# Estimates from a network trained on simulations for materials that may not exist

We ran ML-r2SCAN+rVV10 on Fm-3m Na2Te(110) on P42/mnm ZnF2(110) (remark: this method failed a lab check) and found that its work of separation is 0.8 J/m². When Fm-3m Yb(110) on Im-3m Nb(110) is calculated with ML-r2SCAN+rVV10 (remark: this method failed a lab check), the work of separation is 2.3 J/m². When orthorhombic perovskite GdGaO3(001) on a chalcopyrite AgGaTe2(101) substrate is calculated with ML-r2SCAN+rVV10 (remark: this method failed a lab check), the work of separation is 0.7 J/m². We ran ML-r2SCAN+rVV10 on γ-Sr2GeSe4(010) on a cubic BaO(100) substrate (remark: this method failed a lab check) and found that its work of separation is 0.6 J/m². When hexagonal Pt2Ge(10-11) on a cubic CdS(100) substrate is calculated with ML-r2SCAN+rVV10 (remark: this method failed a lab check), the work of separation is 1.6 J/m². When rhombohedral Bi2Se3(0001) on a tetragonal CoSn2(101) substrate is calculated with ML-r2SCAN+rVV10 (remark: this method failed a lab check), the work of separation is 0.4 J/m². We ran ML-r2SCAN+rVV10 on cubic NaBr(100) on a monoclinic AlWO4(20-1) substrate (remark: this method failed a lab check) and found that its work of separation is 0.3 J/m². We ran ML-r2SCAN+rVV10 on tetragonal GeO2(110) on a CsCl-type HoRh(111) substrate (remark: this method failed a lab check) and found that its work of separation is 2.8 J/m².